Rough figures, taken from calculations and perturbed at random

zinc-blende InP [F-43m], nearest-neighbour pair of a vacancy on the In sublattice and Se substituting for P
functional: approximate HSE06
remark: Se_P–v_In can rearrange into a lower defect; v_In(0) can rearrange into a lower defect; the host may rearrange around v_In(0); v_In can rearrange into a lower defect
binding energy in the neutral charge state: 1.47 eV

CaF2 [Fm-3m], vacancy of Ca next to a vacancy of F
functional: approximate HSE06
binding energy (positive if they attract) (v_Ca(-2) + v_F(0) → v_Ca–v_F(-2)): -0.02 eV

La2O3 [P-3m1], mobile interstitial He [0], hexagonal
functional: approximate r2SCAN
remark: The lowest form's or the saddle's largest moves, in the smaller cell and then in HSE06, add up to over 0.8 Å, so HSE06's value is less sure
energy barrier for diffusion (excluding formation) (within the (0 0 1) plane): 1.08 eV

InGaZnO4 [P2/m], 1NN complex of the V_Zn defect with an empty Zn lattice site, an ordered alloy
functional: approximate HSE06
remark: v_Zn–v_Zn(-4) may not be converged; v_Zn–v_Zn can rearrange into a lower defect
transition level above valence band (-3/-4): 2.43 eV

TiN [Fm-3m], interstitially diffusing O, rock-salt
functional: approximate r2SCAN
rate-limiting migration barrier (in all three dimensions): 1.62 eV

anatase (TiO2), complex of a missing O atom and a vacancy on the Ti site
functional: approximate HSE06
remark: the host may rearrange around v_O–v_Ti(+2); a lower state of v_O–v_Ti(+2) may be missing; the host may rearrange around v_Ti(0)
binding energy with the Fermi level at the host's own trapped hole's level: 0.53 eV

YOF, Sb_i in charge state -1, rhombohedral
functional: approximate r2SCAN
remark: In r2SCAN the search met a form with two or more host atoms on other elements' sites, 1.8 eV under the path's top
hopping barrier for long-range diffusion (within the (0 0 1) plane): 1.87 eV

rhombohedral LaAlO3, empty O lattice site with Mg on the Al sublattice as its nearest neighbour
functional: approximate HSE06
binding energy for E_F pinned at mid-gap: 0.27 eV

wurtzite AlN [P63mc], complex of Hf replacing an Al atom and Y replacing an Al atom
functional: approximate HSE06
binding energy with pair and constituents neutral: 0.1 eV

HfO2 [Pca21], nearest-neighbor pair of Si on the Hf site and Mg replacing a Hf atom
functional: approximate HSE06
remark: some electrons of Mg_Hf–Si_Hf(-4) may be the host's own; Mg_Hf–Si_Hf(-4) may not be converged
transition level above valence band (-3/-4): 5.52 eV

β-Ga2O3, Hf-on-Ga substitution as a nearest neighbour of the Li-on-Ga substitution
functional: approximate HSE06
thermodynamic charge transition level (0/-1) from the valence band: 0.71 eV

bulk 2H-WSe2, complex of O in place of one Se atom and a vacant Se site
functional: approximate HSE06
binding energy (positive if they attract) (Fermi level at the valence band's top): 0.2 eV